Estimated by a model fitted to DFT

Within estimated HSE06, the nearest-neighbour pair of the Fe_Hf substitutional defect and a single N atom replacing O in HfO2 (Pca21) (remark: shallow levels aren't counted) is found to have a thermodynamic +2/+1 level above the valence band of 1.9 eV.
Within surrogate HSE06, the Sn_Si-Mn_i pair in silicon is found to have a complex binding energy with E_F at the conduction band's bottom of 0.1 eV.
Within surrogate HSE06, a nearest-neighbor pair of oxygen in place of one carbon atom and chlorine in place of one silicon atom in 4H-SiC (P63mc) is found to have a binding energy (positive if they attract) (Fermi level at the conduction band's bottom) of 3.36 eV.
Within ML-estimated HSE06, B on Zr's site next to interstitial Cu in monoclinic ZrO2 (P21/c) is found to have a binding energy for all-neutral constituents of 5.2 eV.